1. monoclinic Cu2GeSe3(010) covered by cubic ZrO2(110): ML-r2SCAN+rVV10 with HSE06 band edges conduction band offset of the film with respect to the substrate 1.06 eV
2. Mg2IrS4 (Imma, No. 74): ML-DFT-r2SCAN ρλ along the most favorable axis 28.8 ×10⁻¹⁶ Ω m²